According to ML-r²SCAN+rVV10, tetragonal CaLa₂GaN [P4/mmm, no. 123] has a shear modulus G of 46 GPa. At the ML-r²SCAN level, a rhombohedral Sr₃CaGe₈(112̄0) slab [R32, no. 155] shows a specific surface energy of 0.7 J m⁻². According to ML-r²SCAN+rVV10, glassy Sb–S (43 at.% Sb and 57 at.% S) (remark: a learned potential made the glass) has a Young's modulus of 20 GPa. At the ML-r²SCAN and r²SCAN+rVV10 level, monoclinic Cs₂CaMnCl₆ [P2₁/m, no. 11] shows an optical dielectric constant of 2.8. At the ML-r²SCAN level, glassy TaNbLaHfOx (Ta:Nb:La:Hf = 34:30:25:11) (remark: a learned potential made the glass) shows an ε(0) of 21. According to ML-RPBE, an orthorhombic HfWCr(110) slab [Imma, no. 74] has a DFT-RPBE CH₃ adsorption energy of -0.1 eV. At the ML-G₀W₀@HSE06 with spin-orbit coupling level, Ni2NbAl [Fm-3m] shows a predicted VBM–CBM gap of 0.4 eV. According to ML-HSE06, a Li atom occupying a Ca lattice site (Li_{Ca}) in orthorhombic CaAl₂O₄ (monocalcium aluminate) [Pna2₁, no. 33] (remark: further charges may be stable) has a (-/0) thermodynamic transition level above the valence band edge of 1.0 eV. According to ML-r²SCAN+rVV10, the TiZrS₄ homobilayer (remark: this method failed a lab check) has a W_sep of 0.29 J m⁻². At the ML model of a dielectric-dependent hybrid + SOC level, the PbTiO₃/LaScO₃ interface grown on KTaO₃(001) (remark: this method failed a lab check) shows a conduction band offset ΔE_c (positive if lower in PbTiO₃) of 2.8 eV. According to ML-r²SCAN+rVV10, K2HgTiTe4 [I-42m] (temperature: 300) has a direction-averaged phonon thermal conductivity of the isotopically pure crystal at room temperature from the Boltzmann transport equation with r2SCAN of 0.5 W/mK. According to ML-r²SCAN, a neutral Ga-site vacancy (V_{Ga}) in triclinic C₁₂H₁₉Ga [P1̄, no. 2] (Ga-rich) has a formation energy E_f of 2.4 eV. At the ML-HSE06 + SOC level, the AlAs₀.₇₅Sb₀.₂₅/InP interface grown on GaAs(001) (remark: this method failed a lab check) shows a conduction band offset ΔE_c (positive if lower in AlAs₀.₇₅Sb₀.₂₅) of -0.2 eV. At the ML-r²SCAN+rVV10 level, MoSSe monolayer (S side down) supported on Ti(0001) shows a rigid work of separation of 3.1 J m⁻². According to ML-r²SCAN with HSE06 band edges, ScPt/β-Ga₂O₃(001) (remark: this method failed a lab check) has an electron barrier height of -0.1 eV. According to ML-r²SCAN+rVV10, the As₂SbO₅(OH) homobilayer (remark: this method failed a lab check) has a W_sep of 0.28 J m⁻².